Estimates from a network trained on simulations for real and hypothetical materials (not simulated directly):

When the Y-Zr-Ta-Pt compound Y3Zr2TaPt (C2/m, #12) is calculated with ML-r2SCAN meta-GGA, the modulus of rigidity is 33 GPa. We ran ML-r2SCAN+rVV10 on the Ru-Zr-Rh compound Ru2ZrRh (Fm-3m, #225) and found that its modulus of rigidity is 96 GPa.